However they are worded, all statements below give machine-learned estimates of the named method's results, not calculations or measurements. Some random noise has been added.

Next is the Fe-Ta pair (Fe_Si–Ta_i) in diamond cubic Si (Fd-3m), where estimated HSE06 puts the binding energy (positive if they attract) (between neutral defects) at 2.6 eV.
Note that the estimated HSE06 association energy for neutral pair from neutral constituents (> 0 is attractive) for a pair made of a vacant Si site and a Sc atom occupying a Si lattice site in zinc blende SiGe (an ordered alloy) is about 2.3 eV.
The estimated HSE06 pairing energy (> 0 is attractive) for neutral defects for Br on Ge's site next to vanadium on Si's site in zinc-blende SiGe (F-43m, an ordered alloy) is about 1.9 eV.
Estimated sequential binding energy (energy with which the preformed neutral cluster holds one further neutral interstitial) for diamond cubic Si (Fd-3m) containing the Mn interstitial attached to the dopant-decorated vacancy P4V (estimated HSE06): 2.78 eV.
In this work, the E_bind (positive = bound) for neutral defects for the Be_{Ge}-P_{Si} associate in zinc-blende Si0.5Ge0.5 (an ordered alloy) at the estimated HSE06 level is 2.2 eV.
With estimated HSE06, the association energy (neutral defects, energy released on pairing) for substitutional Hf paired with substitutional Se (Hf_Ge–Se_Ge) in α-Ge is 1.62 eV.
Using estimated HSE06, we find that the association energy (energy released on pairing) for neutral pair from neutral constituents for an yttrium–carbon defect pair (Y_Si–C_Ge) in zinc blende SiGe (F-43m, atomically ordered alloy) is about 1.5 eV.
Applied to a La substitutional neighboring an In substitutional in Ge, estimated HSE06 gives the binding energy (positive if they attract) (between neutral defects) as 0.7 eV.
The pairing energy for neutral pair from neutral constituents (isolated defects minus complex) for Bi on Si's site next to interstitial H in diamond cubic Si (Fd-3m), according to estimated HSE06, is 0.1 eV.
Checked the estimated HSE06 binding energy of the complex (neutral pair from neutral constituents, > 0 is attractive) for Ag on Si's site next to interstitial Cl in diamond cubic Si (Fd-3m) and got 1.3 eV.
